| crystal | space group | theory | result |
|---|---|---|---|
| orthorhombic HgTi2O5 | Cmcm, orthorhombic | ML-HSE06, on the structure from r²SCAN+U | electronic contribution to the relative permittivity at the HSE06 level 4.69 |
| orthorhombic VCo2NiBiO8 | Pnma, orthorhombic | ML-hybrid DFT (HSE06) | electronic contribution to the dielectric constant 6.24 |
| Sr2LaRuO6 | I-4m2 | ML-hybrid DFT (HSE06) | electronic contribution to the dielectric constant 4.73 |
| monoclinic RbTe4 | P21/c, monoclinic | ML-DFT (r2SCAN) | high-frequency dielectric constant ε_∞ (r2SCAN) 11.8 |
| SrLaO4 | Pbcn | ML-hybrid DFT (HSE06) | electronic contribution to the dielectric constant 3.49 |
| Ta2As4O11 | P-1 | ML-r²SCAN and HSE06 | electronic contribution to the dielectric constant 3.85 |
| triclinic C4H7K3O12P2 | P-1, triclinic | ML-DFT (r2SCAN) | electronic contribution to the dielectric constant 2.29 |
| orthorhombic RaSr2S3 | Immm, orthorhombic | ML-hybrid DFT (HSE06) | electronic contribution to the dielectric constant 4.24 |
| rhombohedral KBaBiTeO6 | R3, rhombohedral | ML-DFT (r2SCAN) | high-frequency dielectric constant ε_∞ (r2SCAN) 4.80 |
| orthorhombic Nd2AlSbO7 | Imma, orthorhombic | ML-DFT (r2SCAN) | electronic contribution to the dielectric constant 4.01 |
| KTcI2Cl2F3 | P4/mmm | ML-DFT (r2SCAN) | electronic contribution to the dielectric constant 3.93 |
| tetragonal RaYO2F | P4/mmm, tetragonal | ML-r²SCAN and r²SCAN+rVV10 | electronic contribution to the dielectric constant 3.55 |